## TiC(100)/WSi₂N₄ monolayer contact
ML-r²SCAN+rVV10 results
unrelaxed work of separation: 0.4 J/m²

## CdAg₂GeSeS₃ in Cm, chromium-for-silver substitution (Cr_Ag)
an ML model of the study of a defect (r²SCAN+rVV10, against HSE06's band edges) results
remark: further charges may be stable
defect's formation energy in mid-gap, under the growth that favours it: 1.5 eV

## Ga₇Mn₂La₅ in C2/m
ML-r2SCAN results
energy of formation: -0.6 eV per atom

## Si0.8125Ge0.1875/Si0.59375Ge0.40625 on Ge(001)
ML-HSE06+SOC results
remark: this method failed a lab check
electron barrier from the first layer into the second: 0.2 eV

## SnPd₅Ti₆ in Immm, neutral tin-site vacancy (V_Sn), tin chemical potential at its upper limit
ML-r2SCAN results
defect formation energy: 2.4 eV

## AlLuO₃ in Pnma
ML-HSE06 results
static permittivity: 16

## Mg0.0625Zn0.9375O/Al0.8125Ga0.1875N on Al0.625Ga0.375N(0001)
ML-HSE06+SOC results
remark: this method failed a lab check
hole barrier from the first layer into the second: 0.7 eV

## P-4m2 InGaAs2(100) [zincblende (110)] on P-3m1 Sb2Te(0001), fit 2
ML-r²SCAN+rVV10 results
remark: this method failed a lab check
work of separation: 0.4 J/m²

## amorphous Si63Al37 oxynitride with 27% N
ML-r²SCAN+rVV10 results
remark: a learned potential made the glass
Young's modulus: 135 GPa

## BiCuO3 in P21/c
ML-r2SCAN results
mean electron mass: 1.9 electron masses

## Ga₂Ba₃O₆ in I4/mmm
ML-HSE06 results
estimated band gap: 2.2 eV

## ZnSeTe (Te fraction 0.0625)/SiGe (Ge fraction 0.65625) heterojunction on Si₀.₇₅Ge₀.₂₅(001)
ML-HSE06+SOC results
remark: this method failed a lab check
hole barrier from the first layer into the second: -1.0 eV